Surrogate-model predictions

V (110) on top of VB (111); estimated r²SCAN+rVV10 (remark: this method has passed no lab check, and failed one on pairs that react); W_sep: 5.4 J m-2
Pa-3 RuTe2(100) on R-3m Ba2PCl(10-14); estimated r²SCAN+rVV10; W_sep: 0.73 J m-2
film of V (110) on Sc2Si2O7 (110); estimated r²SCAN+rVV10 (remark: this method failed a lab check: work of separation); W_sep: 1.73 J m-2
film of SrRuO3 (100) on CuAu3 (110); estimated r²SCAN+rVV10; W_sep: 1.77 J m-2
Pm-3m LuPd(110) on P-3m1 Co2AlSi2(0001); estimated r²SCAN+rVV10; W_sep: 3.25 J m-2
Rh(001) on MgF2(101) (rutile structure); estimated r²SCAN+rVV10 (remark: this method failed a lab check: a work of adhesion's change between two substrates); W_sep: 0.75 J m-2
film of Ta (110) on CsF (100); estimated r²SCAN+rVV10 (remark: this method failed a lab check: work of separation); W_sep: 0.56 J m-2
film of NdSb (100) on Mo (110); estimated r²SCAN+rVV10; W_sep: 2.44 J m-2